Surrogate-model predictions

Within surrogate HSE06, a complex of Na occupying one Hf site and substitutional Ba on the Hf site at nearest-neighbour separation in monoclinic HfO2 is found to have a binding energy associated with Ba_Hf(-2) + Na_Hf(-3) → Ba_Hf–Na_Hf(-5) of -0.73 eV.